Estimated by a model fitted to DFT

| Crystal | Symmetry | Case | Method | Remark | (0/2+) thermodynamic transition level above the valence band edge [eV] |
|---|---|---|---|---|---|
| alpha-quartz SiO2 | P3221 | interstitial Cu next to interstitial Na | ML-predicted HSE | shallow levels aren't counted | 4.46 |